Machine-learning estimates, not calculations

[estimated HSE06] 3C-SiC (F-43m, cubic), I–vacancy defect pair (I_C–V_C): binding energy (positive if they attract) (I_C(+3) + v_C(+2) → I_C–v_C(+5)) = -1.23 eV
[ML-estimated HSE06] wurtzite GaN (P63mc, hexagonal), Mo–Ta defect pair (Mo_Ga–Ta_Ga): binding energy (positive if they attract) (Fermi level at mid-gap) = -0.53 eV
[ML-estimated HSE06] ferroelectric orthorhombic HfO2, Cd–N defect pair (Cd_Hf–N_i): binding energy (positive if they attract) (Cd_Hf(0) + N_i(+3) → Cd_Hf–N_i(+3)) = 2.2 eV
[ML-HSE06] α-Al2O3 (R-3c), Re on Al's site next to interstitial Mn: binding energy (positive if they attract) (Re_Al(0) + Mn_i(+1) → Re_Al–Mn_i(+1)) = 1.35 eV